Surrogate-model predictions

monoclinic HfO2, yttrium at a hafnium site beside substitutional silicon on the oxygen sublattice by ML-estimated HSE06 -> energy released by the reaction Si_O(+6) + Y_Hf(-1) → Si_O–Y_Hf(+5) 1.67 eV
wurtzite AlN, Na(Al) diffusing via V(Al) in the -5 charge state by ML-r2SCAN -> migration barrier 2.52 eV
Hf0.5Zr0.5O2 in hafnia's polar orthorhombic form, with Hf and Zr in alternate (001) planes, P occupying one O site as a nearest neighbour of Si on the Hf sublattice by ML-predicted HSE06 (remark: shallow levels aren't counted) -> energy of the +3/+1 transition above the valence band top 2.83 eV
wurtzite GaN (P63mc), Cd_Ga-Mo_Ga pair by ML-estimated HSE06 -> pair binding energy (Cd_Ga(-1) + Mo_Ga(0) → Cd_Ga–Mo_Ga(-1)) 0.16 eV
β-Ga2O3, C on the Ga sublattice and C occupying one O site side by side by estimated HSE06 -> binding energy for all-neutral constituents 3.08 eV
θ-Al2O3, substitutional arsenic on the oxygen sublattice paired with magnesium replacing an aluminum atom by ML-estimated HSE06 (remark: shallow levels aren't counted) -> ε(-1/-2) referenced to the valence band edge 4.03 eV
4H-SiC, complex of Ni substituting for C and B substituting for Si at nearest-neighbour separation by estimated HSE06 (remark: shallow levels aren't counted) -> thermodynamic 0/-1 level above the valence band 1.92 eV
ZrO2, Be_Zr-V_Zr pair in charge state -6, monoclinic by ML-estimated r2SCAN -> hopping barrier for long-range diffusion 1.86 eV
alpha-quartz SiO2 (P3221), B_Si substitutional defect with the Be interstitial as its nearest neighbour by estimated HSE06 -> binding energy of the -1 complex 0.41 eV
crystalline InGaZnO4, with Ga and Zn ordered in rows, manganese replacing an indium atom next to a beryllium atom at an interstitial site by ML-predicted HSE06 -> binding energy of the complex formed via Mn_In(0) + Be_i(+2) → Mn_In–Be_i(+2) 0.28 eV
C (Fd-3m), interstitial O carrying total charge -2, diamond-cubic by ML-predicted r2SCAN -> activation energy for migration 2.39 eV
In2O3, W on interstitial sites [+3], bixbyite by ML-r2SCAN -> rate-limiting migration barrier 1.79 eV